Surrogate-model predictions

Calculations on Mg_Hf–Be_i in monoclinic hafnium oxide (P2_1/c) with estimated HSE06 yield a binding energy (positive if they attract) (between neutral defects) of 7.93 eV.

With ML-HSE06, we obtain for P_O–Ti_Ga in β-gallium oxide a binding energy (positive if they attract) (P_O(+1) + Ti_Ga(+1) → P_O–Ti_Ga(+2)) of -0.36 eV.